amorphous Se50Ge30As20; ML-r2SCAN with HSE06's shift (remark: a learned potential made the glass; this method failed a lab check); estimated band gap energy by the Tauc method 1.24 eV